# Properties predicted by machine learning (not first-principles results)

| Crystal | Theory | Remark | Unrelaxed work of separation [J/m²] |
|---|---|---|---|
| ZrO2 with a NIr overlayer | ML-DFT (r2SCAN) | a learned potential made the glass | 2.1 |
| crystalline W3ZrN4 on amorphous ZrO2 with 4.5 O/nm² between them | ML-DFT (r2SCAN) | a learned potential made the glass | 4.7 |
| SiO2 with a crystalline TaZrC2 overlayer | ML-DFT (r2SCAN) | a learned potential made the glass | 1.1 |
| ZrO2 with a Sb3Ta overlayer | ML-DFT (r2SCAN) | a learned potential made the glass | 0.4 |
| TcCd on amorphous Al2O3 | ML-DFT (r2SCAN) | a learned potential made the glass | 0.6 |
| ZrO2 with a Mg3Ti overlayer, with 4.5 O/nm² at the interface | ML-DFT (r2SCAN) | a learned potential made the glass | 3.3 |
| crystalline WZrC2 on amorphous HfSiO4 with 7 O/nm² between them | ML-DFT (r2SCAN) | a learned potential made the glass | 1.4 |
| ZrO2 with a crystalline Ni3W overlayer | ML-DFT (r2SCAN) | a learned potential made the glass | 2.5 |